Q: What does ML-r2SCAN shifted to the HSE06 gap give for K3Ti2VSe6 (No. 12)?
A: The direct optical absorption onset E_onset at 1 μm⁻¹ is 1.17 eV.

Task: estimate the ML-r2SCAN shifted to the HSE06 gap result for CaWON2 (No. 167).
Answer: direct optical absorption onset E_onset at 1 μm⁻¹ 1.93 eV